To the reader: each result here is what a machine-learned model estimates the named functional would give, not a calculation or measurement. Some random noise has been added.

The ML-estimated r2SCAN+rVV10 result for the interfacial work of separation (both surfaces relaxed, impurity retained by the one that binds it more strongly) of fluorite-type ThO$_{2}$(111) coated with W(110), with H at a dose of 9.2e14 cm^-2 at the boundary (remark: this method failed a lab check: a work of adhesion's change between two substrates) is 0.9 J m-2.
Our ML-estimated HSE06 estimate of the binding energy (positive if they attract) (between neutral defects) for the complex formed by an interstitial Ti atom and Li on a lattice site (Ti$_{\mathrm{i}}$–Li$_{\mathrm{Si}}$) in diamond cubic Si is 2.56 eV.
Based on ML-estimated r2SCAN+rVV10, the interfacial work of separation for the TiN(001)/Ti-terminated 312 MAX-type Ti$_{3}$AlC$_{2}$(0001) interface after the addition of 0.45 ML of B (remark: this method has passed no lab check, and failed one on pairs that react) is estimated at about 2.6 J m-2.
Checked the ML-estimated HSE06 binding energy (positive if they attract) (between neutral defects) for the Cd_Mg-La_Mg complex in MgO (magnesium monoxide) (#225) and got 0.9 eV.
Modelling a layer of W(110) on a substrate of fluorite-type ThO$_{2}$(111) with O at 0.93 monolayer coverage sandwiched between them (remark: this method failed a lab check: a work of adhesion's change between two substrates) with ML-estimated r2SCAN+rVV10, one finds that the separation energy per unit area (after relaxation, impurity kept on the side that minimizes the energy) is about 0.7 J m-2.
The short answer is that the ML-estimated r2SCAN relaxed work of separation (cost per unit area of detaching the film, with the impurity on the more favourable face) for the NiAl(110)-on-α-MoB-type MoB(110) interface carrying 7.2 O atoms per square nanometre (remark: not checked against measurements) is 1.4 J m-2.
In the ML-estimated r2SCAN description of the Ti$_{5}$Ge$_{3}$ (Mn5Si3 type)/Ge(100) interface with substitutional Si (remark: an idealized interface), the interfacial segregation energy (energy at the preferred interface site, taking the semiconductor interior as zero) is about 0.1 eV.
This section concerns the P–F complex (P_Te–F_Te) in cubic ZnTe, whose binding energy (positive if they attract) (between neutral defects) in ML-estimated HSE06 is 2.3 eV.
The short answer is that the ML-estimated HSE06 binding energy (positive if they attract) (between neutral defects) for Ga substituting for Ge complexed with Sb substituting for O in α-quartz GeO₂ is 2.2 eV.
